| Compound | Space group | Functional | V/N [Å³ per atom] |
|---|---|---|---|
| PtSiSb2 | Pc | ML-r²SCAN+rVV10 | 22.0 |
| Y₂Rh | Pnma, No. 62 | ML-DFT-r2SCAN | 24.6 |
| CsNi2Se2 | I4/mmm | ML-DFT-r2SCAN | 22.9 |
| Ba₈Ag₂Sn | C2/m, No. 12 | ML-DFT-r2SCAN | 47.4 |